At the ML-r2SCAN+rVV10 level, the Cr(110)/B-terminated Mo2B(001) interface (remark: this method failed a lab check) shows a work of separation of 4.82 J/m². According to ML-r2SCAN+rVV10 with HSE06 band edges, Cmcm LaRh(010) on P21/m TiS3(001) (remark: this method failed a lab check) has an electron barrier of 0.15 eV. At the ML-r2SCAN with HSE06 band edges level, interstitial O in In3PO4 (P63) (in the growth that favours it most) (remark: further charges may be stable) shows a formation energy with Fermi level in mid gap of 1.35 eV. At the ML-r2SCAN+rVV10 level, a-Si0.44Al0.24Ca0.18B0.14O1.029N0.4 (remark: a learned potential made the glass) shows a formation energy of -2.50 eV/atom. According to ML-r²SCAN, an amorphous SiO2–HfO2 dielectric stack incorporating a layer of Rb–Nb–O with cation fractions of 50% Rb and 50% Nb (remark: a learned potential made the glass; this method failed a lab check; the HfO2 is largely crystalline) has a threshold shift of -1.219 V. According to an ML model of a dielectric-dependent hybrid with spin–orbit coupling, the SrxPb1−xSnO3 (x = 0.5)/BaxPb1−xTiO3 (x = 0.5) heterojunction grown on AgTaO3(001) (remark: this method failed a lab check) has an electron barrier from the first layer into the second of -0.56 eV. According to ML-r²SCAN, Ca2HfN (Immm) has a shear modulus of 29.5 GPa. According to ML-r2SCAN+rVV10, amorphous 52.8In2O3–42.5SiO2–4.7Ga2O3 (mol%) (remark: a learned potential made the glass) has a Young's modulus of 95 GPa. According to ML-r²SCAN, NiBi2 on In2AsP(001) has an interface energy of 0.49 J/m². According to ML-r2SCAN+rVV10, the (1 1 3) face of LaInClAs (P21/m) has a surface energy of 0.52 J/m2. At the ML-HSE06 with spin–orbit coupling level, the InAs/In0.875Al0.125As0.5625Sb0.4375 heterojunction grown on GaSb(001) (remark: this method failed a lab check) shows an electron barrier from the first layer into the second of 0.39 eV. According to ML-r2SCAN+U, Ga2CrO6 (C2/m) has an estimated band gap of 1.15 eV. According to ML-r2SCANh, KAl3Tl2In2F18 (P1) has a static dielectric constant of 11.0. According to ML-r²SCAN, the (10-11) face of Y3Rh2Mg3 (P-62m) has a surface energy of 1.10 J/m2. At the ML-r2SCAN+rVV10 level, Pd(110)/PtSe2 monolayer shows a unrelaxed work of separation of 1.77 J/m². According to ML-r2SCAN with HSE06 band edges, a vacancy on the sodium sublattice in Na2Sn(NH2)6 (R-3) (remark: further charges may be stable) has a transition level above valence band (0/-1) of 1.74 eV.